A fitted model's guesses for materials that may not exist (not simulated directly).

YNi4B4 (space group P42/nmc) by ML-r²SCAN => widest phonon gap 132 cm-1
BaSi (space group Cmcm) by ML-r²SCAN => widest phonon gap 57 cm-1
CsK3Sm4Cd4S12 (space group Cmcm) by ML-r²SCAN+rVV10 => widest phonon gap 15 cm-1
Co1 Ni1 Pt6 (space group P4/mmm) by ML-r²SCAN => widest phonon gap 0 cm-1
Mg1 Ru3 (space group P3m1) by ML-r²SCAN => widest phonon gap 5 cm-1
As2 Ba1 Ca1 Mg1 (space group Cmc21) by ML-r²SCAN+rVV10 => widest phonon gap 8 cm-1
BaSeCdBi2 (space group Cmc21) by ML-r²SCAN+rVV10 => widest phonon gap 7 cm-1
BaSr3BeZn3Se8 (space group P-1) by ML-r²SCAN+rVV10 => widest phonon gap 159 cm-1